* Sr5Al2O8 (strontium aluminum oxide) in Immm, orthorhombic: ML-r2SCAN+U bulk elastic modulus 107 GPa
* Ag2PdBr2F2 in Cmce, orthorhombic: ML-r2SCAN valence-band hole effective mass 1.30 m₀
* In0.5Ga0.5P/AlAs heterojunction, strained to GaAs0.4375P0.5625 (001): ML-HSE06+SOC (remark: this method failed a lab check) valence band step from AlAs to In0.5Ga0.5P 0.07 eV
* Zn4SeS3 in R3m, P on S's site, in the growth that favours it most: ML-r2SCAN with HSE06 band edges (remark: further charges may be stable) defect formation energy at mid-gap 0.27 eV
* Cd7Zn2In4Pb6Br2 in R-3m, rhombohedral: ML-r2SCAN+rVV10 bulk elastic modulus 39.3 GPa
* SbTi5Rh2 in Immm, (010) surface: ML-r2SCAN vacuum work function 4.09 eV
* AlSb3Se6 in P21/m, monoclinic: ML-HSE06 electronic part of the relative permittivity (εel) 9.7
* ZnSiSbP in I212121, orthorhombic: ML-r2SCAN electronic part of the relative permittivity (εel) 12.1